Estimates for ideal, clean interfaces

P4/mmm NbRu(111) on Pbam Ru5Si3(110)
functional: ML-estimated r2SCAN+rVV10
interfacial work of separation: 5.2 J/m²

Fd-3m ZrW2(100) on Fm-3m HfC(100)
functional: ML-estimated r2SCAN+rVV10
interfacial work of separation: 3.8 J/m²

P4/nmm InBi(001) on P21/m Nb2Se3(10-1)
functional: ML-estimated r2SCAN+rVV10
interfacial work of separation: 0.4 J/m²

I41md NbAs(001) on F-43m InAs(110)
functional: ML-estimated r2SCAN+rVV10
remark: this method failed a lab check: work of separation
interfacial work of separation: 2.5 J/m²

ZrSi(001) on ferroelectric orthorhombic HfO₂(110)
functional: ML-estimated r2SCAN+rVV10
remark: this method failed a lab check: work of separation
interfacial work of separation: 2.2 J/m²

Pnnm PtGe2(110) on R32 Ni3S2(10-11)
functional: ML-estimated r2SCAN+rVV10
interfacial work of separation: 1.5 J/m²

Fm-3m TiN(100) on I41/amd ZrSiO4(110)
functional: ML-estimated r2SCAN+rVV10
remark: this method failed a lab check: work of separation
interfacial work of separation: 1.1 J/m²

P63/mmc Ru(10-10) on Pnma Co2Si(101)
functional: ML-estimated r2SCAN+rVV10
interfacial work of separation: 5.5 J/m²

TiGa₃(001) on TiRe(100)
functional: ML-estimated r2SCAN+rVV10
interfacial work of separation: 4.7 J/m²

HfRu(110) on La₂BiO₂(103)
functional: ML-estimated r2SCAN+rVV10
interfacial work of separation: 2.1 J/m²

Ti₂GaN(0001) on TiAl(001)
functional: ML-estimated r2SCAN+rVV10
interfacial work of separation: 4.5 J/m²

Tm(10-10) on GdAlO₃(001)
functional: ML-estimated r2SCAN+rVV10
remark: this method failed a lab check: work of separation
interfacial work of separation: 2.4 J/m²